Surrogate-model predictions

The nearest-neighbour configuration of substitutional C on the Si site and Cd at a site normally held by Si in α-quartz SiO2 was studied in ML-HSE06, where its binding energy in the neutral charge state equals 1.51 eV.